Surrogate-model predictions for materials that may not exist (not first-principles results)

With ML-r²SCAN+rVV10, we obtain for Ba55Te11S34 glass (remark: a learned potential made the glass) a density of 4.87 g/cm³. Calculations on amorphous In46Sb36Se18 with ML-r²SCAN+rVV10 (remark: a learned potential made the glass) yield a density of 6.24 g/cm³. With ML-r²SCAN+rVV10, we obtain for La0.52Zn0.48O0.63N0.42 glass (remark: a learned potential made the glass) a density of 6.00 g/cm³. With ML-r²SCAN+rVV10, we obtain for amorphous Au74Ba26 oxide (remark: a learned potential made the glass) a density of 7.81 g/cm³. Calculations on Fe14Si64P17N5 glass with ML-r²SCAN (remark: a learned potential made the glass) yield a density of 3.86 g/cm³. Calculations on 72.6HfO2-17.8Ta2O5-9.6Al2O3 glass (mol%) with ML-r²SCAN+rVV10 (remark: a learned potential made the glass) yield a density of 8.31 g/cm³. Calculations on Si0.48B0.26P0.26O1.581N0.279 glass with ML-r²SCAN+rVV10 (remark: a learned potential made the glass) yield a density of 2.29 g/cm³. With ML-r²SCAN+rVV10, we obtain for Si11Te49Se40 glass (remark: a learned potential made the glass) a density of 4.78 g/cm³. With ML-r²SCAN+rVV10, we obtain for Ge27Te3Se65S5 glass (remark: a learned potential made the glass) a density of 4.07 g/cm³. Calculations on Ge27Si12Se61 glass with ML-r²SCAN+rVV10 (remark: a learned potential made the glass) yield a density of 4.07 g/cm³. Calculations on Hf29As35Se36 glass with ML-r²SCAN+rVV10 (remark: a learned potential made the glass) yield a density of 7.67 g/cm³. With ML-r²SCAN+rVV10, we obtain for amorphous Zr50Mo40La10 oxide (remark: a learned potential made the glass) a density of 5.46 g/cm³.